# Surrogate-model predictions for real and hypothetical materials (not simulated directly)

[ML-r²SCAN] promethium mercury selenide (Pm4HgSe3) (space group I4/mmm): reflectivity at the bottom of the spectral dip = 27 %